Estimated by a model fitted to DFT

Fm-3m LaTe(100) on P4/mmm FeNi(100)
functional: surrogate r2SCAN+rVV10
work of separation: 2 J/m²

CuPd(110) on HfO2(210) (polar orthorhombic hafnia structure)
functional: surrogate r2SCAN+rVV10
remark: this method failed a lab check: a work of adhesion's change between two substrates
work of separation: 1.3 J/m²

K$_{3}$OI(100) (Pm-3m) on RbSmO$_{2}$(10-14) (R-3m)
functional: surrogate r2SCAN+rVV10
work of separation: 0.9 J/m²

P42/nmc Nb4O5(100) on F-43m SiGe(110)
functional: surrogate r2SCAN+rVV10
remark: this method failed a lab check: work of separation
work of separation: 2.7 J/m²

W(100) (Im-3m) on Ti$_{5}$Si$_{4}$(001) (P4$_{1}$2$_{1}$2)
functional: surrogate r2SCAN+rVV10
work of separation: 4.8 J/m²

Mo(100) (Im-3m) on Bi$_{2}$Te$_{2}$Se(0001) (R-3m)
functional: surrogate r2SCAN+rVV10
remark: this method failed a lab check: work of separation
work of separation: 2.2 J/m²

SrAu$_{2}$O$_{4}$(100) (I4$_{1}$/a) on CaMg$_{2}$N$_{2}$(0001) (P-3m1)
functional: surrogate r2SCAN+rVV10
work of separation: 2.1 J/m²

Ag(111) (Fm-3m) on Pr$_{2}$O$_{3}$(0001) (P-3m1)
functional: surrogate r2SCAN+rVV10
remark: this method failed a lab check: work of separation
work of separation: 0.9 J/m²

I4/mmm ZrAl3(001) on P42/mnm MgF2(110)
functional: surrogate r2SCAN+rVV10
remark: this method failed a lab check: work of separation
work of separation: 0.7 J/m²

TiSb$_{2}$(112) (I4/mcm) on CaGa$_{4}$O$_{7}$(100) (C2/c)
functional: surrogate r2SCAN+rVV10
remark: this method failed a lab check: work of separation
work of separation: 1.6 J/m²

R-3m HgIn(10-14) on F-43m AlSb(110)
functional: surrogate r2SCAN+rVV10
remark: this method failed a lab check: work of separation
work of separation: 0.9 J/m²

Ru$_{2}$Si(100) (Pnma) on SrTiO$_{3}$(110) (Pm-3m)
functional: surrogate r2SCAN+rVV10
remark: this method failed a lab check: work of separation
work of separation: 1.6 J/m²

Hf$_{3}$AlN(001) (Cmcm) on BaAg$_{5}$(11-21) (P6/mmm)
functional: surrogate r2SCAN+rVV10
work of separation: 2.3 J/m²

ScPt(110) (Pm-3m) on In$_{2}$Si$_{2}$O$_{7}$(010) (C2/m)
functional: surrogate r2SCAN+rVV10
remark: this method failed a lab check: work of separation
work of separation: 2.8 J/m²

Sm(0001) (P6$_{3}$/mmc) on KPrO$_{2}$(10-14) (R-3m)
functional: surrogate r2SCAN+rVV10
remark: this method failed a lab check: work of separation
work of separation: 0.7 J/m²

SrSnO$_{3}$(010) (Pnma) on Te(10-10) (P3$_{1}$21)
functional: surrogate r2SCAN+rVV10
work of separation: 0.6 J/m²

P6/mmm YGa2(10-11) on Fm-3m AcH2(111)
functional: surrogate r2SCAN+rVV10
work of separation: 1.5 J/m²

P-4m2 AlInAs2(001) [zincblende (100)] on I-42d ZnSnAs2(100)
functional: surrogate r2SCAN+rVV10
work of separation: 2 J/m²

ScNi$_{2}$(110) (Fd-3m) on Ti$_{2}$AlC(0001) (P6$_{3}$/mmc)
functional: surrogate r2SCAN+rVV10
work of separation: 4.4 J/m²

Y$_{3}$Ge$_{5}$(010) (Fdd2) on BaZnO$_{2}$(10-10) (P3$_{1}$21)
functional: surrogate r2SCAN+rVV10
remark: this method failed a lab check: work of separation
work of separation: 1.8 J/m²

Sr$_{3}$As$_{4}$(010) (Fdd2) on LiC(101) (Immm)
functional: surrogate r2SCAN+rVV10
work of separation: 0.5 J/m²

MgGeAs$_{2}$(100) (I-42d) on LaOCl(001) (P4/nmm)
functional: surrogate r2SCAN+rVV10
work of separation: 0.6 J/m²

GeO$_{2}$(10-10) (P3$_{1}$21) on GdTaO$_{4}$(001) (P2/c)
functional: surrogate r2SCAN+rVV10
work of separation: 2.5 J/m²

SrSi$_{6}$N$_{8}$(100) (Imm2) on MgTa$_{2}$O$_{6}$(100) (P4$_{2}$/mnm)
functional: surrogate r2SCAN+rVV10
work of separation: 2.5 J/m²

Ni$_{3}$Si(111) (Pm-3m) on LiNbO$_{2}$(0001) (P6$_{3}$/mmc)
functional: surrogate r2SCAN+rVV10
remark: this method failed a lab check: work of separation
work of separation: 1.1 J/m²

Na(110) (Im-3m) on AlF$_{3}$(10-14) (R-3c)
functional: surrogate r2SCAN+rVV10
remark: this method failed a lab check: work of separation
work of separation: 0.9 J/m²

Sr(111) coating on Li$_{3}$PO$_{4}$(110) (lithiophosphate type)
functional: surrogate r2SCAN+rVV10
remark: this method failed a lab check: a work of adhesion's change between two substrates
work of separation: 0.4 J/m²

Ag(001) on BaWO4(101) (scheelite structure)
functional: surrogate r2SCAN+rVV10
remark: this method failed a lab check: a work of adhesion's change between two substrates
work of separation: 0.5 J/m²

YB$_{6}$(110) (Pm-3m) on NdOCl(001) (P4/nmm)
functional: surrogate r2SCAN+rVV10
remark: this method failed a lab check: work of separation
work of separation: 0.6 J/m²

HoTl(111) (Pm-3m) on Fe$_{3}$C(010) (Pnma)
functional: surrogate r2SCAN+rVV10
work of separation: 3.1 J/m²

TaC(100) (Fm-3m) on Fe(100) (Im-3m)
functional: surrogate r2SCAN+rVV10
work of separation: 3 J/m²

GeTe(100) (Fm-3m) on BaMg$_{2}$P$_{2}$(10-11) (P-3m1)
functional: surrogate r2SCAN+rVV10
work of separation: 0.8 J/m²